Approximate values: calculated results with some random noise added.

Going by approximate DFT-r2SCAN, the energy of segregation to the interface from within In₀.₅Ga₀.₅As for a substitutional Sb impurity (As or P site) at the In₀.₅Ga₀.₅As/InP(001) interface (sheet concentration of 1.43×10¹⁴ atoms/cm²) should be about 0.0 eV.
Entry for a nearest-neighbor Ti(Hf)–Hᵢ pair in ordered Hf₀.₅Zr₀.₅O₂ (Pc, No. 7, alloy with ordered site occupancy): approximate DFT-HSE06 transition level ε(0/+1) measured down from the CBM = about 2.45 eV.
The short answer is that the approximate DFT-r2SCAN three-dimensional migration energy for S migration by the interstitial mechanism in AlAs (F-43m, zinc-blende, charge 0) is about 1.31 eV.
Modelling Cu on a HfO₂ substrate (remark: a learned potential made the glass) with approximate DFT-r2SCAN, one finds that the unrelaxed W_sep is 1.2 J m⁻².
For the ΔE vs. main interface site (As site, In₀.₅Ga₀.₅As atomic layer 1) of a substitutional Te impurity (As or P site) at the In₀.₅Ga₀.₅As/InP(001) interface (sheet concentration of 1.43×10¹⁴ atoms/cm²), approximate DFT-r2SCAN yields about -0.04 eV.
Approximate DFT-HSE06 pair binding energy (> 0 is attractive) for p-type limit, E_F = E_v for a nearest-neighbor Mg(Al)–N(O) pair in alpha-alumina (R-3c, No. 167) (remark: Mg_Al–N_O(+4) can rearrange into a lower defect; Mg_Al–N_O(+4) may not be converged; N_O(+4) may not be converged): 2.17 eV.
With exchange and correlation described by approximate DFT-r2SCAN, the E_seg at the most stable site for Mo in Ru at 900 K is about -0.26 eV.
The table lists the approximate DFT-r2SCAN three-dimensional migration energy for vacancy-mediated sulfur diffusion on the phosphorus sublattice in GaP (gallium phosphide) (doubly positive) (remark: The guest and the vacancy have formal charges of one sign, so they may repel, and be kept together only by the definition) as 2.8 eV.
Entry for the SnO/BiBrTe vdW heterojunction: approximate r2SCAN+rVV10 with HSE06 band edges conduction band lineup (SnO measured from BiBrTe) = 2.5 eV.
The approximate DFT-HSE06 result for the pair binding energy (> 0 is attractive) for Sc(Al) (q = 0) + Nᵢ (q = +2) ⇌ (Sc(Al)–Nᵢ) (q = +2) of Sc on Al's site next to interstitial N in wurtzite AlN (P63mc) is about -0.4 eV.
At the approximate HSE06 with spin–orbit coupling level, the conduction band lineup (InAs measured from In₀.₁₈₇₅Ga₀.₈₁₂₅As₀.₃₇₅Sb₀.₆₂₅) for an In₀.₁₈₇₅Ga₀.₈₁₂₅As₀.₃₇₅Sb₀.₆₂₅/InAs heterostructure, strained to InAs (001) is -0.46 eV.
Density functional theory with approximate DFT-r2SCAN puts the 2D migration barrier in the (0 0 1) plane for vacancy-mediated carbon diffusion on the oxygen sublattice in hexagonal lanthanum oxide (P-3m1, No. 164, net charge 0) at 0.8 eV.
This section concerns vacancy-mediated gallium diffusion on the iridium sublattice in Ir (iridium), whose formation energy of a vacancy in approximate DFT-r2SCAN is about 1.97 eV.
The approximate r2SCAN (Ansatz, unrelaxed) data give the segregation energy ΔE_seg vs. bulk for the Ga_Si defect with 1 Ti and 4 Si in its coordination shell at site 1 in plane 2 of the Si/a-Ti₀.₅₀Si₀.₅₀ junction (wide sample 1) as about -1.01 eV.
Property: transition level ε(-2/0) measured from the VBM; system: a V(O) center in alpha-alumina (R-3c, No. 167); approximate DFT-r2SCAN value: about 7.4 eV.
Result for substitutional In on Si site 2 (2 Ge and 2 Si neighbors) in layer 2 of the a-Ni₀.₅₀(Si,Ge)0.50/Si₀.₅Ge₀.₅ interface (sample 1), approximate r2SCAN (VASP, relaxed, k points: 4, spin orbit: False) level, Φ_Bn shift: 0.2 eV.
The approximate DFT-r2SCAN dopant–vacancy binding energy (positive for a bound pair) for Al migration by the vacancy mechanism in Au (Fm-3m, fcc, on Au's site, paired with a vacancy of Au) is 0.13 eV.
